Estimated by a model fitted to DFT

Q: What does ML-estimated r2SCAN+rVV10 give for a Pa3̄ CuS₂(110)/Pm3̄m BaNbO₃(110) junction?
A: The work per unit area to separate the interface into two free surfaces is 1.98 J/m2.